| compound | space group | theory | average electron effective mass [m0] |
|---|---|---|---|
| C<sub>10</sub>H<sub>12</sub>CuN<sub>4</sub>O<sub>4</sub> | P2<sub>1</sub>/c | ML-r2SCAN+rVV10 | 23.6 |
| CuPF<sub>6</sub> | Fm-3m | ML-r²SCAN | 0.62 |
| CdZn<sub>2</sub>BaC<sub>4</sub>N<sub>8</sub> | C2 | ML-r2SCAN+rVV10 | 0.85 |
| BiLi<sub>6</sub>KO<sub>6</sub> | R-3m | ML-r²SCAN | 0.57 |
| TlBO<sub>2</sub> | Pnma | ML-r2SCAN+rVV10 | 0.67 |
| CuMg4V2O10 | C2 | ML-r²SCAN | 16.6 |
| MnCa<sub>6</sub>O<sub>8</sub> | Fm-3m | ML-r2SCAN+U | 1.26 |
| Ga<sub>3</sub>O<sub>3</sub>N | R-3m | ML-r²SCAN | 0.235 |
| NbRbI<sub>3</sub> | C2/c | ML-r2SCAN+U+rVV10 | 5.3 |
| Pd<sub>2</sub>Al<sub>2</sub>TiHo<sub>2</sub>SO<sub>11</sub> | P2<sub>1</sub>/c | ML-r²SCAN | 2.9 |
| ZnCaO<sub>2</sub> | P4/mmm | ML-r2SCAN, without spin-orbit coupling, over all directions | 0.29 |
| KNaMn2P6Se9O9 | C2/m | ML-r2SCAN+U | 2.49 |
| Cs<sub>2</sub>CO<sub>3</sub> | P2<sub>1</sub>/c | ML-r²SCAN | 0.57 |
| C9H13NO2Se | P21 | ML-r2SCAN+rVV10 | 4.8 |
| SrHfTeO6 | P-31c | ML-r²SCAN | 0.67 |
| Nb<sub>2</sub>TiO<sub>7</sub> | Cm | ML-r²SCAN | 0.96 |
| HgCsF<sub>4</sub> | C2/c | ML-r²SCAN | 11.9 |
| SnFeTi<sub>2</sub>O<sub>6</sub> | Ccce | ML-r2SCAN+U | 2.16 |
| BaZnSi<sub>2</sub>N<sub>4</sub> | Pmc2<sub>1</sub> | ML-HSE06 with spin-orbit coupling where it matters | 0.51 |
| NiZn<sub>2</sub>TeO<sub>6</sub> | C2/c | ML-r2SCAN+U | 0.31 |
| GdIrO3 | I41/a | ML-r²SCAN | 2.24 |
| TiSn<sub>3</sub>Ba<sub>4</sub>O<sub>12</sub> | Pbam | ML-r²SCAN | 0.49 |
| Cd<sub>2</sub>Ge<sub>3</sub>O<sub>8</sub> | P4<sub>3</sub>32 | ML-r²SCAN | 0.272 |
| AgBiP2Se6 | P312 | ML-r²SCAN | 0.41 |
| Fe2As5O15 | Pc | ML-r2SCAN+U | 9.7 |
| Al<sub>4</sub>Ba<sub>3</sub>O<sub>9</sub> | Cmm2 | ML-r²SCAN | 0.45 |
| Ag<sub>2</sub>Ba<sub>2</sub>TeSF<sub>2</sub> | P4mm | ML-r²SCAN | 0.34 |
| NaC<sub>2</sub>P<sub>3</sub>O<sub>12</sub> | R-3c | ML-r²SCAN | 2.49 |
| Sr2CaTe3 | Pc | ML-r2SCAN+rVV10 | 0.40 |
| Cr<sub>3</sub>Sr<sub>5</sub>O<sub>12</sub>I | P6<sub>3</sub> | ML-r2SCAN+U | 16.6 |
| InYCa<sub>2</sub>S<sub>5</sub> | Cmc2<sub>1</sub> | ML-r²SCAN | 0.51 |
| Ba2PbO6 | Fm-3m | ML-r²SCAN | 0.56 |